Machine-learning estimates for materials that may not exist:

## Ca (001) coating on Ta$_2$O$_5$ (100)
ML-r2SCAN+rVV10 with HSE06 band edges results
electron barrier height: 0.41 eV

## Ce (001) coating on anatase-structured TiO$_2$ (101)
ML-r2SCAN+rVV10 with HSE06 band edges results
electron barrier height: -0.02 eV

## Pd (111) coating on ZnO (11$\bar{2}$0)
ML-r2SCAN+rVV10 with HSE06 band edges results
electron barrier height: 0.57 eV

## Os (0001) coating on SrF$_2$ (110)
ML-r2SCAN+rVV10 with HSE06 band edges results
electron barrier height: 4.16 eV

## Ta (110) coating on GaN (11$\bar{2}$0)
ML-r2SCAN+rVV10 with HSE06 band edges results
electron barrier height: 0.89 eV

## Co (0001) coating on SrF$_2$ (111)
ML-r2SCAN+rVV10 with HSE06 band edges results
electron barrier height: 3.45 eV

## CuZn(110) on SrF2(110) (fluorite structure)
ML-r2SCAN+rVV10 with HSE06 band edges results
electron barrier height: 3.88 eV

## Pt (111) coating on WO$_3$ (010)
ML-r2SCAN+rVV10 with HSE06 band edges results
electron barrier height: 0.17 eV

## Ag (111) coating on CaZrO$_3$ (001)
ML-r2SCAN+rVV10 with HSE06 band edges results
electron barrier height: 2.10 eV

## Pd (111) coating on Sr-terminated SrHfO$_3$ (010)
ML-r2SCAN+rVV10 with HSE06 band edges results
electron barrier height: 3.20 eV

## Ru(0001) on Li2O(111) (antifluorite structure)
ML-r2SCAN+rVV10 with HSE06 band edges results
electron barrier height: 5.19 eV

## In (101) coating on NaCl (001)
ML-r2SCAN+rVV10 with HSE06 band edges results
electron barrier height: 2.71 eV

## Cd(0001) on CuAlO2(01−12) (delafossite structure)
ML-r2SCAN+rVV10 with HSE06 band edges results
electron barrier height: 1.32 eV

## Pb (001) coating on NaTaO$_3$ (010)
ML-r2SCAN+rVV10 with HSE06 band edges results
electron barrier height: 0.61 eV

## Re (0001) coating on KCl (001)
ML-r2SCAN+rVV10 with HSE06 band edges results
electron barrier height: 2.78 eV

## RuAl (110) coating on MgTiO$_3$ (10$\bar{1}$4)
ML-r2SCAN+rVV10 with HSE06 band edges results
electron barrier height: 1.17 eV

## Bi(0001) on Sn-ended SrSnO3(010) (orthorhombic perovskite structure)
ML-r2SCAN+rVV10 with HSE06 band edges results
electron barrier height: 1.00 eV

## Bi (0001) coating on CaO (001)
ML-r2SCAN+rVV10 with HSE06 band edges results
electron barrier height: 3.65 eV

## AgMg(110) on LaOBr(001) (matlockite structure)
ML-r2SCAN+rVV10 with HSE06 band edges results
electron barrier height: 1.19 eV

## Al(111) on CaSnO3(001) (orthorhombic perovskite structure)
ML-r2SCAN+rVV10 with HSE06 band edges results
electron barrier height: 0.24 eV

## Pd (111) coating on AlPO$_4$ (10$\bar{1}$2)
ML-r2SCAN+rVV10 with HSE06 band edges results
electron barrier height: 3.44 eV

## Pd (111) coating on CaO (110)
ML-r2SCAN+rVV10 with HSE06 band edges results
electron barrier height: 2.76 eV

## Zn (0001) coating on MgO (110)
ML-r2SCAN+rVV10 with HSE06 band edges results
electron barrier height: 2.81 eV

## Bi (0001) coating on ZnTiO$_3$ (10$\bar{1}$4)
ML-r2SCAN+rVV10 with HSE06 band edges results
electron barrier height: 1.12 eV

## Cu (001) coating on quartz-structured SiO$_2$ (0001)
ML-r2SCAN+rVV10 with HSE06 band edges results
electron barrier height: 2.31 eV

## Ir (111) coating on Li$_3$PO$_4$ (010)
ML-r2SCAN+rVV10 with HSE06 band edges results
electron barrier height: 4.75 eV

## Sr (111) coating on Ta$_2$O$_5$ (100)
ML-r2SCAN+rVV10 with HSE06 band edges results
electron barrier height: 0.41 eV

## Fe(110) on NaCl(001) (rock salt structure)
ML-r2SCAN+rVV10 with HSE06 band edges results
electron barrier height: 2.46 eV

## Bi (0001) coating on CdF$_2$ (111)
ML-r2SCAN+rVV10 with HSE06 band edges results
electron barrier height: 0.45 eV

## Ag (001) coating on NaCl (110)
ML-r2SCAN+rVV10 with HSE06 band edges results
electron barrier height: 2.62 eV

## Pd (111) coating on BiOCl (001)
ML-r2SCAN+rVV10 with HSE06 band edges results
electron barrier height: 0.20 eV

## Ti(0001) on Sc2Si2O7(110) (thortveitite structure)
ML-r2SCAN+rVV10 with HSE06 band edges results
electron barrier height: 1.41 eV